Estimates for ideal, clean interfaces

Formula	Theory	Remark	Work of separation [J/m²]
orthorhombic CuTe(001) on top of tetragonal SrNb$_4$O$_6$(001)	ML-predicted r2SCAN+rVV10	-	1.13
P63/mmc Zr(0001) on P-6m2 GaSe(0001)	ML-predicted r2SCAN+rVV10	this method failed a lab check: work of separation	1.35
orthorhombic TiSi(001) on top of B2 LiTl(100)	ML-predicted r2SCAN+rVV10	-	1.61
scheelite-type CaWO$_4$(101) on top of monoclinic BiVO$_4$(11-1)	ML-predicted r2SCAN+rVV10	-	1.49
cubic TiC(100) on top of tetragonal TiAl(101)	ML-predicted r2SCAN+rVV10	-	2.92
orthorhombic BiTi$_8$O$_7$(010) on top of hexagonal Sc$_2$O$_2$S(0001)	ML-predicted r2SCAN+rVV10	this method failed a lab check: work of separation	1.17
tetragonal CaHCl(001) on top of hexagonal Si$_3$N$_4$(10-10)	ML-predicted r2SCAN+rVV10	-	0.46
rhombohedral ScAlCO(10-11) on top of cubic ZnSe(110)	ML-predicted r2SCAN+rVV10	-	0.95
Ta$_3$N$_5$(011)/Pt(111) interface	ML-predicted r2SCAN+rVV10	this method failed its lab check	1.88
hexagonal AlN(10-10)/hexagonal BaNiO3(10-10) stack	ML-predicted r2SCAN+rVV10	-	0.87
hexagonal AuSn(0001) on top of tetragonal Sn(100)	ML-predicted r2SCAN+rVV10	-	1.68
CsCl-type HoRh(110) on top of tetragonal Mo$_3$B$_2$(100)	ML-predicted r2SCAN+rVV10	-	3.66
tetragonal NbTe$_4$(100) on top of orthorhombic AuSn$_4$(110)	ML-predicted r2SCAN+rVV10	-	0.62
Fm-3m Ir(110) on Fm-3m Tl2PtCl6(110)	ML-predicted r2SCAN+rVV10	this method failed a lab check: work of separation	1.62
face-centered cubic Al(110) on top of tetragonal Cu$_2$CdGeSe$_4$(001)	ML-predicted r2SCAN+rVV10	this method failed a lab check: work of separation	0.99
tetragonal Hf$_2$Si(001) on top of cubic GaN(100)	ML-predicted r2SCAN+rVV10	this method failed a lab check: work of separation	5.62